Estimates for ideal, clean interfaces

Au (001)/PbWO4 (001) (scheelite type) by ML-predicted r²SCAN+rVV10 (remark: this method failed a lab check: a work of adhesion's change between two substrates) → reversible work per unit area to separate the interface into two free surfaces 0.59 J m⁻²
film of SnO2 (110) [P4_2/mnm] on Ge (110) [Fd-3m] by ML-predicted r²SCAN+rVV10 → work per unit area to separate the interface into two free surfaces 1.83 J m⁻²
P-3m1 TiTe2(0001) on P4/nmm CaHCl(001) by ML-predicted r²SCAN+rVV10 (remark: this method failed a lab check: work of separation) → work per unit area to separate the interface into two free surfaces 0.19 J m⁻²
P6/mmm TiB2(10-11) on Pm-3m LiTl(110) by ML-predicted r²SCAN+rVV10 → work per unit area to separate the interface into two free surfaces 1.9 J m⁻²
film of BaZrO3 (110) [Pm-3m] on Cu2O (110) [Pn-3m] by ML-predicted r²SCAN+rVV10 → work per unit area to separate the interface into two free surfaces 1.65 J m⁻²
film of Ta5N6 (0001) [P6_3/mcm] on ZrMo2 (111) [Fd-3m] by ML-predicted r²SCAN+rVV10 → work per unit area to separate the interface into two free surfaces 4.8 J m⁻²
Pt (001)/KCl (001) (rock salt type) by ML-predicted r²SCAN+rVV10 (remark: this method failed a lab check: a work of adhesion's change between two substrates) → reversible work per unit area to separate the interface into two free surfaces 0.54 J m⁻²
Cr (110)/IrO2 (101) (rutile type) by ML-predicted r²SCAN+rVV10 (remark: this method has passed no lab check, and failed one on pairs that react) → reversible work per unit area to separate the interface into two free surfaces 4.88 J m⁻²
film of Co2MnGa (100) [Fm-3m] on Ni3Sn4 (100) [C2/m] by ML-predicted r²SCAN+rVV10 → work per unit area to separate the interface into two free surfaces 3.56 J m⁻²
film of ThSe (100) [Fm-3m] on YSF (10-10) [P6_3/mmc] by ML-predicted r²SCAN+rVV10 (remark: this method failed a lab check: work of separation) → work per unit area to separate the interface into two free surfaces 0.55 J m⁻²
film of MnPt (001) [P4/mmm] on InGaP2 (001) [P-4m2] [zincblende (100)] by ML-predicted r²SCAN+rVV10 (remark: this method failed a lab check: work of separation) → work per unit area to separate the interface into two free surfaces 2.58 J m⁻²
Fm-3m CdF2(111) on P-3m1 SnSe2(0001) by ML-predicted r²SCAN+rVV10 → work per unit area to separate the interface into two free surfaces 0.37 J m⁻²
Fm-3m Ir(110) on P2/c GdTaO4(001) by ML-predicted r²SCAN+rVV10 (remark: this method failed a lab check: work of separation) → work per unit area to separate the interface into two free surfaces 1.83 J m⁻²
C2/m CoGe(100) on I4/mmm Sr2TiO4(001) by ML-predicted r²SCAN+rVV10 (remark: this method failed a lab check: work of separation) → work per unit area to separate the interface into two free surfaces 1.24 J m⁻²
film of MgF2 (101) [P4_2/mnm] on GeS (100) [Pnma] by ML-predicted r²SCAN+rVV10 → work per unit area to separate the interface into two free surfaces 0.3 J m⁻²
P63/mmc Os(0001) on Cmcm NbB(001) by ML-predicted r²SCAN+rVV10 → work per unit area to separate the interface into two free surfaces 5.14 J m⁻²